Estimated by a model fitted to DFT

Mo migration by the vacancy mechanism in C [Fd-3m] (diamond-cubic, on C's site, paired with a vacancy of C, charge -2) was studied in estimated r2SCAN, where its migration barrier equals 7.66 eV.